Values estimated by a neural network for real and hypothetical materials (not first-principles results).

Q: What does ML-r²SCAN+rVV10 give for C8H16N2O4 (P21, no. 4)?
A: The hole mass is 9 m_e.

Q: What does ML-r²SCAN+U+rVV10 give for GdCrFr2Br6 (C2/m, no. 12)?
A: The hole mass is 5 m_e.